Compound & Theory & Valence band offset (film relative to the substrate) [eV] \\
\hline
hexagonal MoSe2(0001)/cubic MnS(100) interface & ML-r2SCAN+rVV10 with HSE06 band edges & -0.12 \\